According to ML-r2SCAN meta-GGA, Ru2SnBi [Ia-3] has an enthalpy of formation of 0.17 eV/atom.

At the ML-r2SCAN meta-GGA level, Sn0.51Hf0.3Ga0.19O1.905 glass (remark: a learned potential made the glass) shows a static relative permittivity of 15.2.

At the ML-r²SCAN+rVV10 level, pyrite-type PdSb2(100) on α-Pt2Si(112), fit 3 (remark: this method failed a lab check) shows a work per unit area to separate the interface into two free surfaces of 1.78 J m-2.

According to ML-r²SCAN+rVV10 with HSE06 band edges, P-4m2 InGaP2(100) [zincblende (110)] on Pa-3 RuS2(100) has a valence band offset (film relative to the substrate) of 0.77 eV.

According to ML-r²SCAN+rVV10 with HSE06 band edges, a rhombohedral Sb(0001) contact on trigonal MgCl2(0001) (remark: this method failed a lab check) has a Schottky barrier to the conduction band of 2.21 eV.

At the ML-r2SCAN meta-GGA level, In3AlP4 [P-43m] (remark: without LO-TO splitting) shows a highest phonon wavenumber at q = 0 (without LO–TO splitting) of 396 cm⁻¹.

According to ML-HSE06 hybrid DFT, a (10-11) slab of InGeAsS [P3m1, No. 156] (from the bulk band edges) has an ionization potential of 5.17 eV.

At the ML-r2SCAN meta-GGA level, I-doped Ni at 650 K shows a Gibbs energy of GB segregation of -1.32 eV.

According to ML-r2SCAN meta-GGA, Na-doped Ti at 600 K has a Gibbs energy of GB segregation of -0.27 eV.

According to an ML model of a dielectric-dependent hybrid + SOC, the CaSnO3/NaTaO3 heterojunction on a (001) SrTiO3 substrate (remark: this method failed a lab check) has a valence band offset (first layer relative to the second layer) of -0.39 eV.

According to ML-r2SCAN meta-GGA, Ga3ScN4 [P1, No. 1] (remark: without LO-TO splitting) has a highest phonon wavenumber at q = 0 (without LO–TO splitting) of 699 cm⁻¹.

At the ML-r2SCAN meta-GGA level, a dilute In impurity in Ag [Fm-3m, No. 225] shows a solution energy relative to the elemental solute of -0.28 eV.

According to ML-r²SCAN+rVV10, a (112) slab of MgSb3 [I41/acd, No. 142] has an electron work function of 4.43 eV.

At the ML-r2SCAN meta-GGA level, AlIr on amorphous Al2O3 (remark: a learned potential made the glass) shows an unrelaxed W_sep of 2.13 J m-2.

At the ML-r2SCAN meta-GGA level, Hf3YO3N3 [R-3, No. 148] shows an enthalpy of formation of -2.80 eV/atom.

According to ML-HSE06 + SOC, the ZnCdSe (Zn content 37.5%)/In0.375Al0.625As0.4375Sb0.5625 heterojunction on a (001) GaSb substrate (remark: this method failed a lab check) has a conduction band offset (second layer relative to the first layer) of 0.71 eV.